{"compound": "Li2SnTiO4", "space_group": "No. 91", "system": "neutral oxygen vacancy defect (Vac_{O}), oxygen-rich environment", "method": "ML-DFT (r2SCAN)", "energy of formation [eV]": 5.0}